Estimates from a network trained on simulations:

Within ML-r²SCAN, VMn3P4 (Pm) is found to have a predicted E_gap of 0.00 eV.
CsCa3Zn3Si20 (P42/mmc) was studied in ML-r²SCAN, where its predicted E_gap equals 0.00 eV.
Within ML-r²SCAN, orthorhombic PdAl3Ge3 (Cmcm) is found to have a predicted E_gap of 0.00 eV.
Sr5CaMg6 (Immm) was studied in ML-r²SCAN, where its predicted E_gap equals 0.00 eV.